Machine-learning estimates, not calculations

Within surrogate r²SCAN+rVV10, I4/mmm MoSi2(101) on Fm-3m HfC(100) is found to have a separation work of 2.55 J m⁻².
the half-Heusler LiAlSi(110)/cubic RbAu(110) interface was studied in surrogate r²SCAN+rVV10, where its separation work equals 0.97 J m⁻².
Within surrogate r²SCAN+rVV10, the D0a TaNi₃(100)/tetragonal Ni₃P(110) interface is found to have a separation work of 3.84 J m⁻².
Within surrogate r²SCAN+rVV10, the tetragonal NbP(103)/rhombohedral RbNdS₂(101̄1) interface (remark: this method failed a lab check: work of separation) is found to have a separation work of 0.48 J m⁻².
Within surrogate r²SCAN+rVV10, R-3m PtCoO2(01-12) on P-62m SrAs(10-10) (remark: this method failed a lab check: work of separation) is found to have a separation work of 1.95 J m⁻².
Within surrogate r²SCAN+rVV10, I41/amd WB(001) on Pmc21 AlGaN2(010) [wurtzite (10-10)] (remark: this method failed a lab check: work of separation) is found to have a separation work of 2.27 J m⁻².
Within surrogate r²SCAN+rVV10, the cubic YN(100)/CsCl-type TlCl(100) interface is found to have a separation work of 0.35 J m⁻².
Within surrogate r²SCAN+rVV10, the fcc Cu(111)/cubic BeS(110) interface (remark: this method failed a lab check: work of separation) is found to have a separation work of 0.89 J m⁻².